Surrogate-model predictions

At the estimated HSE06 level, Cl on O's site next to interstitial Cu in α-Al2O3 (remark: shallow levels aren't counted) shows a (0/-2) level measured from the valence band maximum of 8 eV.
At the estimated HSE06 level, one Na atom in place of a host Si atom as a nearest neighbour of Ga substituting for Si in low quartz (SiO2) (remark: shallow levels aren't counted) shows a transition level for 0/-1 relative to the VBM of 2.21 eV.
According to estimated HSE06, Al on the In site paired with a Hf_In substitution in InGaZnO4 (P2/m) (an ordered alloy) has a charge-conserving binding energy for Al_In(0) + Hf_In(+1) → Al_In–Hf_In(+1) of 0.09 eV.
At the ML-r2SCAN level, Bi_C with a neighbouring V_C in charge state -2 in 4H-SiC shows a hopping barrier for long-range diffusion of 4.23 eV.
According to estimated HSE06, Pd substituting for Si paired with a Pd_Si substitution in diamond cubic Si (remark: shallow levels aren't counted) has a thermodynamic charge transition level (+1/0) from the valence band of 0.27 eV.
According to ML-predicted HSE06, the 1NN complex of an extra Co atom between lattice sites with Sc at a site normally held by Hf in m-HfO2 has a reaction energy gain for Sc_Hf(-1) + Co_i(+2) → Sc_Hf–Co_i(+1) of 0.8 eV.
According to ML-predicted HSE06, Mg on Ga's site next to interstitial Na in wurtzite GaN has a binding energy (positive if they attract) (between neutral defects) of 3.68 eV.
According to ML-HSE06, a nearest-neighbor pair of a Te_Ge substitution and phosphorus in place of one germanium atom in diamond-cubic Ge (Fd-3m) has an energy gain upon P_Ge(+1) + Te_Ge(+2) + e⁻ → P_Ge–Te_Ge(+2) of -0.26 eV.
According to ML-predicted DFT-r2SCAN, vanadium interstitial migration in β-Ga₂O₃ (charge state +2) has a migration barrier of 0.82 eV.
At the ML-estimated HSE06 level, Ba on Zr's site next to Si on Zr's site in monoclinic ZrO2 shows a binding energy evaluated at the host's own trapped hole's level of 0.96 eV.
At the estimated HSE06 level, Lu on the Al sublattice as a nearest neighbour of the B-on-Al substitution in wurtzite AlN (P63mc) (remark: shallow levels aren't counted) shows a distance of the 0/-1 level below the conduction band of 0.14 eV.
At the ML-predicted HSE06 level, a Sc_Hf substitution paired with an Y_Hf substitution in Hf0.5Zr0.5O2 in hafnia's polar orthorhombic form, with Hf and Zr in alternate (001) planes (remark: shallow levels aren't counted) shows a +1/0 transition level relative to the CBM (downward) of 5.02 eV.
At the surrogate HSE06 level, substitutional Cu on the Ti sublattice next to Y at a Ti site in anatase TiO2 (remark: shallow levels aren't counted) shows a location of ε(+1/0) above the valence band edge of 0.8 eV.
At the ML-predicted HSE06 level, substitutional Fe on the Zn site paired with the P-on-O substitution at nearest-neighbour distance in wurtzite ZnO (P63mc) (remark: shallow levels aren't counted) shows a +1/0 level, VBM-referenced of 1.28 eV.
According to ML-predicted HSE06, the first-neighbour pair formed by an extra K atom between lattice sites and Sb on the In sublattice in In0.5Ga0.5As, with In and Ga in alternate (001) planes (the real alloy is mostly random) has a binding energy of the neutral pair of -0.28 eV.